Ti3Si4 [Cmmm] by ML-r²SCAN -> hydrostatic bulk modulus 143 GPa
LiMnIn2Cl5 [Cmc21] by ML-r2SCAN+U -> distance to the next conduction band of its spin 0.12 eV